O5SiY2 in C2/c, monoclinic / ML-r2SCAN shifted to the HSE06 gap / long-wavelength index of refraction 1.77
ClCoI in P3m1, trigonal / ML-r2SCAN+U+rVV10 shifted to the HSE06 gap / long-wavelength index of refraction 2.09
F6KNaTi in P21/c, monoclinic / ML-r2SCAN shifted to the HSE06 gap / long-wavelength index of refraction 1.467
Rb3Tm2Cu4Br13 in Pn-3 / ML-r2SCAN+rVV10 shifted to the HSE06 gap / long-wavelength index of refraction 1.88
Cs3IO6Rb2 in C2/m, monoclinic / ML-r2SCAN shifted to the HSE06 gap / long-wavelength index of refraction 1.75
AtNa in Fm-3m, cubic / ML-r2SCAN+rVV10 shifted to the HSE06 gap / long-wavelength index of refraction 1.97
BrLi in P63mc, hexagonal / ML-r2SCAN shifted to the HSE06 gap with spin–orbit coupling / long-wavelength index of refraction 1.68
H5K3Zn in I4/mcm, tetragonal / ML-r2SCAN shifted to the HSE06 gap / long-wavelength index of refraction 1.67